1. NaSnN in P3m1: ML-r²SCAN and r²SCAN+rVV10 clamped-ion dielectric permittivity ε(∞) 7.47